Predictions of a model fitted to DFT (not first-principles results):

| Formula | Symmetry | System | Functional | Remark | Defect formation energy at the valence band maximum (q = 0) [eV] |
|---|---|---|---|---|---|
| tetragonal BaPt2S3 | P41212, No. 92 | Pm dopant on a Ba site (Pm_Ba), in the growth limit that most favours this defect | ML-r2SCAN with HSE06 band edges | further charges may be stable | 2.36 |
| rhombohedral HgIn4P4Se | R3m, No. 160 | Ni dopant on an In site (Ni_In), in the growth limit that most favours this defect | ML-r2SCAN+rVV10 with HSE06 band edges | further charges may be stable | 2.30 |
| tetragonal LiO2Y | I-42d, No. 122 | interstitial O (O_i), in the growth limit that most favours this defect | ML-r2SCAN with HSE06 band edges | further charges may be stable | 1.78 |
| AgCuHgAsS4 | P21 | interstitial H, in the growth that favours it most | ML-r2SCAN with HSE06 band edges | further charges may be stable | 1.56 |
| orthorhombic Cu2FO2Rh | Pnma, No. 62 | Rh on the O site (Rh_O), in the growth limit that most favours this defect | ML-r2SCAN with HSE06 band edges | further charges may be stable | 2.74 |
| monoclinic AcBi2K3S6 | C2/m, No. 12 | O dopant on a S site (O_S), in the growth limit that most favours this defect | ML-r2SCAN with HSE06 band edges | further charges may be stable | 0.82 |
| hexagonal O3PScSr3 | P63/mmc, No. 194 | C dopant on a P site (C_P), in the growth limit that most favours this defect | ML-r2SCAN with HSE06 band edges | further charges may be stable | 3.23 |
| tetragonal Ag2BeS4Si | I-4, No. 82 | La dopant on a Be site (La_Be), in the growth limit that most favours this defect | ML-r2SCAN with HSE06 band edges | further charges may be stable | 3.67 |